1. LaGa2 on Ge(001): ML-r2SCAN with HSE06 band edges (remark: this method failed a lab check) electron barrier height 0.29 eV